Rough figures, taken from calculations and perturbed at random

| crystal | symmetry | case | functional | remark | result |
|---|---|---|---|---|---|
| C | - | He(i), q = 0, diamond-cubic | approximate r2SCAN | - | migration energy (in all three dimensions) 2.36 eV |
| Hf0.5Zr0.5O2 in hafnia's polar orthorhombic form, with Hf and Zr in alternate (001) planes | - | Al on Hf's site next to Ga on Hf's site | approximate HSE06 | the host may rearrange around Al_Hf–Ga_Hf(0) | binding energy (attraction positive) for Al_Hf(0) + Ga_Hf(0) → Al_Hf–Ga_Hf(0) 1.41 eV |
| 4H-SiC | - | nearest-neighbour pair of a vacancy left by a missing Si atom and the F_C substitutional defect | approximate HSE06 | - | -2/-3 level, VBM-referenced 2.84 eV |
| o-HfO2 | Pca21 | single C atom replacing O in the first coordination shell of the F_O substitutional defect | approximate HSE06 | the host may rearrange around C_O–F_O(+5); C_O–F_O(+5) may not be converged | ε(+5/+4) referenced to the valence band edge 2.58 eV |
| 2H-AlN | - | complex of a missing N atom and a H atom at an interstitial site | approximate HSE06 | the atom fills the vacancy | thermodynamic +2/0 level above the valence band 3.23 eV |
| θ-Al2O3 | - | H interstitial adjacent to one Hf atom in place of a host Al atom | approximate HSE06 | - | complex binding energy, Hf_Al(+1) + H_i(+1) → Hf_Al–H_i(+2) -0.73 eV |
| β-Ga2O3 | - | Fe_Ga-N_O complex | approximate HSE06 | - | binding energy (positive if they attract) (between neutral defects) 0.08 eV |
| monoclinic ZrO2 | - | In substituting for Zr | approximate HSE06 | the host may rearrange around In_Zr(+1) | +1/0 level, VBM-referenced 0.96 eV |
| wurtzite GaN | - | complex of indium substituting for gallium and a Ga_i interstitial | approximate HSE06 | the host may rearrange around In_Ga–Ga_i(-1) | binding energy associated with In_Ga(0) + Ga_i(+1) + 2 e⁻ → In_Ga–Ga_i(-1) 0.37 eV |
| low quartz (SiO2) | - | substitutional Ge on the Si site as a nearest neighbour of interstitial Li | approximate HSE06 | the host may rearrange around Li_i(-1) | binding energy (positive if they attract) (Ge_Si(0) + Li_i(-1) → Ge_Si–Li_i(-1)) 3.54 eV |
| InGaZnO4 | P2/m | interstitial sulfur diffusion, ordered crystalline, charge +2 | approximate r2SCAN | - | migration barrier (along [0 1 0]) 1.61 eV |
| quartz-type GeO2 | - | interstitial Pt atom in the +2 charge state | approximate HSE06 | - | hopping barrier for long-range diffusion (along [0 0 1]) 1.43 eV |
| silicon | - | In substituting for Si next to a C interstitial | approximate HSE06 | - | neutral-state association energy 1.85 eV |
| MgO | Fm-3m | Sc atom occupying a Mg site paired with an O vacancy | approximate HSE06 | - | pair binding energy for a Fermi level at mid-gap -1.07 eV |
| cubic Y2O3 | - | first-neighbour pair formed by one Ge atom in place of a host Y atom and the Si-on-Y substitution | approximate HSE06 | - | E(+2/0) − E_VBM 3.47 eV |
| GaAs | F-43m | interstitially diffusing Al in charge state +1, zinc-blende | approximate HSE06 | - | migration enthalpy (in all three dimensions) 1.64 eV |
| beta-Si3N4 | P63/m | substitutional Ti on the Si sublattice beside a Mg_Si substitution | approximate HSE06 | some electrons of Mg_Si–Ti_Si(-3) may be the host's own | thermodynamic -2/-3 level above the valence band 4.78 eV |
| alpha-Ge | - | C atom occupying a Ge site next to N in place of one Ge atom | approximate HSE06 | - | energy gain upon C_Ge(0) + N_Ge(-1) + 2 e⁻ → C_Ge–N_Ge(-3) 0.54 eV |
| tetragonal SrTiO3 | - | nearest-neighbor pair of an extra, interstitial hydrogen atom and magnesium on the titanium site | approximate HSE06 | sensitive to the host's soft mode; the perfect host can distort, which the reference lacks; the host may rearrange around Mg_Ti–H_i(+1) | transition level above valence band (+1/-1) 0.25 eV |